- NaLa2AgTe4 (space group P3m1): ML-HSE06 predicted VBM–CBM gap 1.73 eV
- orthorhombic Bi2SSe2 (space group #71): ML-HSE06 predicted VBM–CBM gap 0.81 eV
- triclinic V2Sn2Bi2Pb2O13 (space group #2): ML-HSE06 predicted VBM–CBM gap 3.05 eV
- triclinic AgMn2FeF8 (space group #2): ML-HSE06 predicted VBM–CBM gap 1.97 eV
- monoclinic Cu2CdGeSeS3 (space group #8): an ML model of an optimally tuned hybrid with spin-orbit coupling predicted VBM–CBM gap 1.49 eV
- monoclinic Sr3Nd6Ti9Cd2Os2O37 (space group #9): ML-HSE06 (remark: 4f levels left out) predicted VBM–CBM gap 2.38 eV
- triclinic Sr2InBi2Sb3O14 (space group #2): an ML model of an optimally tuned hybrid with spin-orbit coupling predicted VBM–CBM gap 4.37 eV
- C7H7LaO3 (space group Cc): ML-HSE06 predicted VBM–CBM gap 4.76 eV
- monoclinic Hf3TaTe2Se4 (space group #6): ML-HSE06 predicted VBM–CBM gap 0.00 eV
- CdAlV2O8 (space group P-3m1): ML-HSE06 predicted VBM–CBM gap 0.00 eV
- tetragonal Sr3TiMn2S9 (space group #123): ML-HSE06 predicted VBM–CBM gap 0.00 eV
- LiSnF3 (space group R3c): ML-DD-r2SCANH with spin-orbit coupling predicted VBM–CBM gap 6.77 eV